Learned estimates of DFT results for possibly hypothetical materials

ML-r²SCAN with HSE06 band edges run on BaCaY2S5 (P21/m, No. 11), La_Ca, under the most favorable growth conditions for the defect (remark: further charges may be stable) finished: formation energy with Fermi level in mid gap = -1.21 eV
an ML model of a dielectric-dependent hybrid + SOC run on interface of YGaxLu1−xO3 (x = 0.25) with LaAlxLu1−xO3 (x = 0.75), coherently strained to (001)-oriented SrTiO3 (remark: this method failed a lab check) finished: hole barrier from the first layer into the second = 0.21 eV
ML-r²SCAN with hybrid band edges run on N0.6Ge0.4O2.3/In2AsP insulator-semiconductor interface (remark: a learned potential made the glass; this method failed a lab check) finished: electron barrier = 2.90 eV
ML-DFT (r2SCAN) run on AlYZrOx glass (Al:Y:Zr = 54:43:3) (remark: a learned potential made the glass) finished: static dielectric constant = 13.3
an ML model of a dielectric-dependent hybrid + SOC run on interface of LaAlxSc1−xO3 (x = 0.5) with CaSnO3, coherently strained to (001)-oriented LaInO3 (remark: this method failed a lab check) finished: hole barrier from the first layer into the second = 0.64 eV
ML-r²SCAN+rVV10 run on MoSi2-type TaNi2(110) with a fcc Ni(110) overlayer (remark: this method failed a lab check) finished: work of separation = 4.96 J/m²
ML-DFT (r2SCAN) run on amorphous Hf53Zr34Ta7Si6 oxide (remark: a learned potential made the glass) finished: static dielectric constant = 19.6
ML-r²SCAN+rVV10 run on InGeO3 (Pmma, No. 51) finished: hole mass = 1.39 m_e
ML-DFT (r2SCAN) run on Fe5BP (Cmmm), neutral Fe vacancy, Fe-rich finished: defect formation energy = 1.22 eV
ML-DFT (r2SCAN) run on TaV2P (Ama2) finished: resistivity at 300 K = 57 μΩ cm
ML-r²SCAN+rVV10 run on amorphous Ge71Ga16Sn13 oxide (remark: a learned potential made the glass) finished: Young's modulus = 58 GPa
ML-r²SCAN+rVV10 run on In2Ga3Bi2 (C2/m, No. 12), (20-1) surface plane finished: work function = 4.13 eV
ML-DFT (r2SCAN) run on Nb5Mo4Zn (P4/mmm, No. 123) finished: bulk modulus = 204 GPa
ML-r²SCAN+rVV10 run on single-layer WSe2 in contact with Au(111) finished: unrelaxed work of separation = 0.62 J/m²
ML-DFT (r2SCAN) run on Ta4InC2S (P-6m2, No. 187), V_S^×, μ_S at the S-rich limit finished: defect formation energy = 2.31 eV
ML-r²SCAN+rVV10 run on Pb(111)/Si-ended V3Si(111) (A15 type) (remark: this method failed a lab check) finished: work of separation = 1.86 J/m²